Estimates, from a fitted model

# ML-estimated θ_D [K]; ML-estimated shear modulus [GPa]; ML-estimated ΔH_f [eV atom⁻¹]; ML-estimated atomic volume [Å³]
CaRu2As2: 309, 54, -0.67, 17.8
ZrAgTe3Cu: 171, 19.2, -0.59, 26
HfCd2: 217, 42.5, -0.14, 21
Sr2LuIrO6: 387, 57, -2.6, 13.4
CsZn2O6 (Fd-3m): 299, 24.3, -1.0, 15.4
Ta0.06B2Mo0.94: 763, 193, -0.43, 8.6
Ag(MnSe)2: 198, 18.9, -0.59, 22
Ag2CrRu2Se2O4: 241, 35.5, -0.9, 14.2
BiFeLa: 195, 28.1, -0.58, 26
YbOs4As12: 329, 74, -0.39, 18.1
Ti4Pd2O: 312, 62, -1.2, 14.1
In0.94Fe0.06Sb: 200, 21.2, -0.12, 32
ErSi6Ni6: 507, 92, -0.59, 12.8
Co1.7Fe0.3CrGa: 395, 72, -0.17, 12.1
In2Mn3: 289, 41.6, -0.03, 17.2
Ba0.92La0.08AgBi: 171, 23.4, -0.70, 32
Zr0.8Nb0.2Si2Sn (Fm-3m): 417, 76, -0.46, 18.2
LaOs4Ge12: 342, 73, -0.25, 17.4
MnSn2W4O17: 365, 46.0, -2.1, 13.5
Re2Cu2O7: 276, 29.4, -1.3, 13.0
Rb2Ca3Sb6Pt6: 181, 22.7, -0.76, 26
Ir2I6: 127, 13.0, -0.22, 32
ScP2Sb (Fm-3m): 306, 35.6, -0.72, 20
HfSe2Si: 236, 31.8, -1.1, 21
GaIr2Si2: 307, 78, -0.60, 14.3
thallic sulfide: 142, 10.0, -0.24, 26
AlNbMn: 471, 92, -0.32, 14.9
silver cadmium iodide: 91.0, 5.3, -0.52, 37
Hf0.9Ta0.1: 192, 44.0, -0.05, 22
In0.92Pb0.08: 112, 7.5, -0.04, 26
Ta0.04Nb6.96Ni3B8: 665, 174, -0.70, 10.9
Fe1.25Ge0.98Si0.02: 387, 61, -0.13, 13.1